Estimated by a model fitted to DFT

film of face-centered cubic Pb(111) on rhombohedral B6As(10-11) by surrogate r2SCAN+rVV10 (remark: this method failed a lab check: work of separation) => W_sep 1.8 J/m^2